Compound  Symmetry  System  Functional  Total energy change on exchanging the positions of two nearby atoms [eV]
BaKP  P-62m, #189  K_Ba + Ba_K antisite pair, charge: 0  ML-r²SCAN  0.53
B6Ho2Os  Cm, #8  B_Os + Os_B antisite pair, charge: 0  ML-r²SCAN  3.15